Neural-network predictions for possibly hypothetical materials:

ML-hybrid DFT (HSE06) run on silicon carbide (F-43m), aluminum incorporated on the silicon sublattice (AlSi) (remark: further charges may be stable) finished: acceptor ionization energy (0/-1) = 0.2 eV
ML-hybrid DFT (HSE06) run on Na2PtSe2 (Cmc2_1), fluorine incorporated on the selenium sublattice (FSe) (remark: further charges may be stable) finished: acceptor ionization energy (0/-1) = 1.0 eV